compound; symmetry; system; functional; remark; result
HfSn3; P21/m; -; ML-r2SCAN+rVV10; -; plasma energy 3.98 eV
B2 ErMg(111)/trigonal Te(10-10) Schottky contact; -; -; ML-r2SCAN+rVV10 with HSE06 band edges; "this method failed a lab check; 4f levels left out"; Ec − EF at the interface 0.36 eV
Zn0.375Cd0.625Se/Hg0.25Cd0.5625Mg0.1875Se, strained to InP (001); -; -; ML-HSE06 + SOC; this method failed a lab check; conduction band offset Ec(Hg0.25Cd0.5625Mg0.1875Se) − Ec(Zn0.375Cd0.625Se) -0.35 eV
TlSi on amorphous HfO2; -; -; ML-r²SCAN; a learned potential made the glass; unrelaxed W_sep 0.67 J/m2
Mg3La/AlGaN2(10-10) Schottky junction; -; -; ML-r²SCAN; -; interfacial energy -0.15 J/m2
SnB6P2CS4; P-3m1; -; ML-r2SCAN+rVV10; -; E_form -0.43 eV atom⁻¹
ScMn3Zn2; P6/mmm; -; ML-r²SCAN; -; plasma energy 2.92 eV
In0.5Al0.1875Ga0.3125As/In0.625Ga0.375As0.6875Sb0.3125 on InP(001); -; -; ML-HSE06 + SOC; this method failed a lab check; conduction band offset Ec(In0.625Ga0.375As0.6875Sb0.3125) − Ec(In0.5Al0.1875Ga0.3125As) -0.12 eV
89ZrO2–11WO3 glass (mol%); -; -; ML-r2SCAN+rVV10; a learned potential made the glass; formation energy per atom -3.46 eV atom⁻¹
Ru5Ga2Ta3 (10-11); R3m; -; ML-r²SCAN; -; work function φ 4.38 eV
As8Se7S; P-1; Se_S defect, at the defect's most favorable μ limit; ML-r2SCAN+rVV10 with HSE06 band edges; further charges may be stable; midgap formation energy -0.11 eV
Ta4Si; P21/m; -; ML-r²SCAN; -; E_form -0.30 eV atom⁻¹
Se15S85 glass; -; -; ML-r2SCAN+D3; a learned potential made the glass; formation energy per atom 0.02 eV atom⁻¹
RuTiO3 (10-14); R-3; -; ML-r²SCAN; -; specific surface energy 1.28 J/m2
Zn2Na; Cm; -; ML-r²SCAN; -; electron-phonon resistivity at 300 K 19.7 μΩ cm
LuLaSr2O6; R-3; -; ML-r²SCAN; -; hole eff. mass 2.76 m₀
In0.9375Al0.0625As0.5625P0.4375/Cd0.0625Mg0.9375S0.8125Se0.1875, strained to Zn0.6875Cd0.3125Se (001); -; -; ML-HSE06 + SOC; this method failed a lab check; valence band offset Ev(In0.9375Al0.0625As0.5625P0.4375) − Ev(Cd0.0625Mg0.9375S0.8125Se0.1875) 2.03 eV
FeGa7Ca12O24; P2; -; ML-r2SCAN+U; -; hole eff. mass 11.7 m₀
MnRbPO4; P2_1; -; ML-r²SCAN; -; αV/3 at 300 K 16.0 ppm/°C
Au(111) on B2O3(01−11) (trigonal boria structure); -; -; ML-r2SCAN+rVV10 with HSE06 band edges; -; Ec − EF at the interface 3.85 eV
Y2PO5 (2 0 -1); C2/c; from the bulk band edges; ML-r2SCAN+U; -; ionization potential 5.88 eV
single-layer ZrSe2 contacted by TiSe2; -; -; ML-r2SCAN+rVV10; -; unrelaxed work of adhesion 0.25 J/m2
Ga2Ta6Lu4N5 (0 0 1); C2/m; -; ML-GGA-PBEsol; -; specific surface energy 1.81 J/m2
YEu (0001); R3m; -; ML-r²SCAN; -; specific surface energy 0.73 J/m2
Na(110) in contact with MoO2(010); -; -; ML-r2SCAN+rVV10; this method failed a lab check; work of separation (WoS) 1.45 J/m2
InCuS2 (1 1 0); I-42d; -; ML-r²SCAN; -; meta-GGA (r2SCAN) adsorption energy for *H 0.38 eV
CaPdAs; I41md; (100) surface; ML-RPBE; -; Ead of C using RPBE 3.41 eV
Cd(0001) in contact with CeO2(110); -; -; ML-r2SCAN+rVV10 with HSE06 band edges; -; Ec − EF at the interface 0.93 eV
monoclinic Bi2O3(010)/hexagonal MoS2(0001) heterojunction; -; -; ML-r2SCAN+rVV10 with HSE06 band edges; -; valence band offset Ev(Bi2O3) − Ev(MoS2) -0.13 eV
Cd2TiSe4; P21/m; interstitial Ti; ML-r2SCAN+rVV10 with HSE06 band edges; further charges may be stable; acceptor ionization energy (-/0) 1.92 eV
Hg3ZnTeS3; I4/m; -; ML-r2SCAN+rVV10; -; modulus of rigidity (G) 15.0 GPa
Ca4SbBr5; C2/m; -; ML-r2SCAN+rVV10; -; hole eff. mass 0.64 m₀